Estimates for ideal, clean interfaces

F-43m ScNiSb(110) on R-3 Ba2BiSbO6(10-14) by surrogate r2SCAN+rVV10 => work of separation 1.93 J/m²